Neural-network predictions for real and hypothetical materials (not calculations)

[ML-r2SCAN+rVV10] Na2FeSnTe4 [I-42m, #121]: electron effective mass m* = 0.72 m₀
[ML-r2SCAN+U+rVV10] Sr2MgMnIn2I10 [P-31m, #162]: electron effective mass m* = 0.95 m₀
[ML-r2SCAN+rVV10] C28H26N4NiO4 [R-3m]: electron effective mass m* = 6.6 m₀
[ML-r²SCAN] Rb3VO(SiO3)(O2)2 [Cm, #8]: electron effective mass m* = 14.2 m₀
[ML-r2SCAN+rVV10] N22H42 [P-1, #2]: electron effective mass m* = 0.80 m₀
[ML-r2SCAN+rVV10] Se11H5F4TeO [P-1, #2]: electron effective mass m* = 2.39 m₀
[ML-r2SCAN+rVV10] MgTl2Te4 [P-42m]: electron effective mass m* = 0.146 m₀
[ML-r2SCAN+U] AgBeCl3 [R-3, #148]: electron effective mass m* = 0.44 m₀
[ML-r2SCAN+rVV10] Cs2NbI5Br [I4mm, #107]: electron effective mass m* = 1.46 m₀
[ML-r2SCAN+rVV10] K2AlSn2Sb3 [C2/m, #12]: electron effective mass m* = 0.31 m₀
[ML-r2SCAN+rVV10] C4H5AgN4O3 [P21]: electron effective mass m* = 5.1 m₀
[ML-r²SCAN] CsRb2KV2O7 [C2/m, #12]: electron effective mass m* = 5.3 m₀
[ML-r²SCAN] HfGeMoO6 [P42nm]: electron effective mass m* = 8.7 m₀
[ML-r2SCAN+rVV10] C6H16Br4Na2N2 [P21/c, #14]: electron effective mass m* = 0.82 m₀
[ML-r2SCAN+rVV10] ZnC6H2O4B2·2H2O [P-1]: electron effective mass m* = 5.3 m₀
[ML-r²SCAN] LN (LiNbO3) [R-3, #148]: electron effective mass m* = 4.7 m₀
[ML-r2SCAN+rVV10] Si10H20Cl3NbO2 [P-1, #2]: electron effective mass m* = 9.3 m₀
[ML-r2SCAN+rVV10] ZrTl3GeTe5 [P-1]: electron effective mass m* = 0.60 m₀
[ML-r2SCAN+U+rVV10] K2HgMnCl6 [P-1, #2]: electron effective mass m* = 0.54 m₀
[ML-r2SCAN+U] Sr7Ca7VZnF34 [P-1, #2]: electron effective mass m* = 26.8 m₀
[ML-r2SCAN+rVV10] Ba2LaAlS5 [Cmc21, #36]: electron effective mass m* = 0.57 m₀
[ML-r2SCAN+U] Ca6MnO8 [Fm-3m, #225]: electron effective mass m* = 1.26 m₀
[ML-r2SCAN+U] Sr4Fr4O11 [Pm]: electron effective mass m* = 0.80 m₀
[ML-r²SCAN] Li4TcH5 [I4/m, #87]: electron effective mass m* = 0.77 m₀
[ML-r2SCAN+rVV10] NH4Y(Hf2O4)(SO4)·H2O [P21/c, #14]: electron effective mass m* = 4.5 m₀
[ML-r²SCAN] YbMgF4 [Cmc21, #36]: electron effective mass m* = 0.51 m₀
[ML-r2SCAN+rVV10] BaSrNI [Pnnm, #58]: electron effective mass m* = 0.54 m₀
[ML-r2SCAN+rVV10] magnesium hexafluoroantimonate (MgSb2F12) [P-1, #2]: electron effective mass m* = 0.80 m₀
[ML-r2SCAN+rVV10] C12H9F4PO2 [P-1, #2]: electron effective mass m* = 6.4 m₀
[ML-r2SCAN+U] TaNbAlCr3Bi3O18 [P42nm, #102]: electron effective mass m* = 0.97 m₀
[ML-r²SCAN] NaCaAlSi2O7 [Cmm2]: electron effective mass m* = 0.49 m₀
[ML-r2SCAN+rVV10] NaBaYCl6 [P-31c, #163]: electron effective mass m* = 5.0 m₀